Crystal	Symmetry	Theory	Result
Mg<sub>8</sub>Ga<sub>5</sub>Cu<sub>2</sub>Pd<sub>2</sub>Au<sub>2</sub>	P4/mmm	ML-r²SCAN	longitudinal speed of sound 4.4 km/s
CsHgBrCl<sub>2</sub>	Cmcm	ML-r²SCAN	r2SCAN E<sub>g</sub> w/o SOC 2.0 eV